Estimated by a model fitted to DFT

According to ML-r2SCAN+rVV10, a Cu (100)/ZnSnF6 (11-20) junction (remark: this method failed a lab check: work of separation) has a W_sep of 0.86 J/m2. According to ML-r2SCAN+rVV10, Fm-3m Th(111) on P63/mmc Ho(0001) has a W_sep of 2.58 J/m2. At the ML-r2SCAN+rVV10 level, a CaBr2 (010)/CdCN2 (01-12) junction shows a W_sep of 0.42 J/m2. According to ML-r2SCAN+rVV10, a HfRu (110)/Pt2Si (100) junction has a W_sep of 4.13 J/m2. According to ML-r2SCAN+rVV10, a Sm (0001)/YB12 (111) junction has a W_sep of 4.38 J/m2. At the ML-r2SCAN+rVV10 level, P-62m TaN(10-11) on P4/mmm FePt(101) shows a W_sep of 2.83 J/m2. At the ML-r2SCAN+rVV10 level, Sc(0001) on VSi-ended V3Si(001) (A15 structure) (remark: this method has passed no lab check, and failed one on pairs that react) shows a W_sep of 3.76 J/m2. At the ML-r2SCAN+rVV10 level, a TiN (100)/Hf2N2S (0001) junction (remark: this method failed a lab check: work of separation) shows a W_sep of 1.83 J/m2. According to ML-r2SCAN+rVV10, a ZrN (100)/NbAu2 (10-10) junction has a W_sep of 2.68 J/m2. At the ML-r2SCAN+rVV10 level, P42/mnm Ti2N(110) on Fm-3m NdSe(100) shows a W_sep of 2.08 J/m2. At the ML-r2SCAN+rVV10 level, a SmSI (0001)/tetragonal PbTiO3 (210) junction shows a W_sep of 0.3 J/m2. At the ML-r2SCAN+rVV10 level, a NiB (110)/Sr4As2O (001) junction (remark: this method failed a lab check: work of separation) shows a W_sep of 1.43 J/m2.